Machine-learning estimates, not calculations

We ran surrogate DFT-HSE06 on the (Cl_C–Al_Si) defect complex in 4H-silicon carbide (space group No. 186) and found that its pair binding energy (positive = bound) for Fermi energy at the conduction band edge is 0.58 eV. We ran ML-estimated DFT-HSE06 on the (F_i–La_Mg) defect complex in MgO (magnesium oxide) and found that its pair binding energy (positive = bound) for Fermi energy at the conduction band edge is 0.88 eV. When the (O_i–Nb_Si) defect complex in zircon-type hafnium silicate is calculated with estimated DFT-HSE06, the pair binding energy (positive = bound) for neutral defects is 2.52 eV. We ran estimated DFT-HSE06 on the (Zn_Ga–Lu_Ga) defect complex in beta-gallium oxide (space group No. 12) and found that its pair binding energy (positive = bound) for neutral defects is 0.09 eV. When Ga on P's site next to Si on In's site in zinc-blende InP (space group F-43m) is calculated with estimated DFT-HSE06, the pair binding energy (positive = bound) for (Ga_P–Si_In)^{2+} formed from Ga_P^{1+} + Si_In^{1+} is 0.2 eV. When the (V_O–Si_Sn) defect complex in tetragonal rutile tin dioxide is calculated with estimated DFT-HSE06, the pair binding energy (positive = bound) for (Si_Sn–V_O)^{0} formed from Si_Sn^{0} + V_O^{0} is 0.13 eV. When the (N_i–Zr_Al) defect complex in alpha-alumina is calculated with ML-estimated DFT-HSE06, the pair binding energy (positive = bound) for (Zr_Al–N_i)^{2+} formed from Zr_Al^{1+} + N_i^{1+} is -0.01 eV. We ran surrogate DFT-HSE06 on Ag on Zr's site next to interstitial Cl in ZrSiO4 (space group I41/amd) and found that its pair binding energy (positive = bound) for neutral defects is 4.49 eV. When the (Mn_i–Ta_In) defect complex in CuAu-type In0.5Ga0.5As (ordered mixed crystal) is calculated with ML-estimated DFT-HSE06, the pair binding energy (positive = bound) for neutral defects is 0.52 eV. We ran estimated DFT-HSE06 on a vacancy of Ga next to a vacancy of Zn in InGaZnO4 (space group P2/m) (an ordered alloy) and found that its pair binding energy (positive = bound) for (V_Ga–V_Zn)^{5-} formed from V_Ga^{3-} + V_Zn^{2-} is -1.72 eV. We ran surrogate DFT-HSE06 on the (Zr_Hf–Li_Hf) defect complex in baddeleyite-type hafnium oxide and found that its pair binding energy (positive = bound) for (Li_Hf–Zr_Hf)^{1+} formed from Li_Hf^{1+} + Zr_Hf^{0} is 0.01 eV. When the (Mo_Y–Al_Y) defect complex in cubic yttrium oxide is calculated with ML-predicted DFT-HSE06, the pair binding energy (positive = bound) for (Al_Y–Mo_Y)^{3-} formed from Al_Y^{1-} + Mo_Y^{2-} is 0.31 eV. We ran ML-estimated DFT-HSE06 on the (Cu_i–Y_Be) defect complex in alpha-beryllium oxide and found that its pair binding energy (positive = bound) for (Y_Be–Cu_i)^{3-} formed from Y_Be^{1-} + Cu_i^{2-} is 1.39 eV. When the (N_i–P_O) defect complex in ZnO (zinc oxide) is calculated with ML-DFT-HSE06, the pair binding energy (positive = bound) for (P_O–N_i)^{0} formed from P_O^{0} + N_i^{0} is 1.36 eV. We ran ML-DFT-HSE06 on the (Na_i–Li_i) defect complex in AlN (aluminum nitride) and found that its pair binding energy (positive = bound) for (Li_i–Na_i)^{2+} formed from Li_i^{1+} + Na_i^{1+} is -0.33 eV. We ran estimated DFT-HSE06 on the (O_i–C_Ga) defect complex in GaN (gallium nitride) and found that its pair binding energy (positive = bound) for (C_Ga–O_i)^{2+} formed from C_Ga^{1+} + O_i^{1+} is 1.3 eV.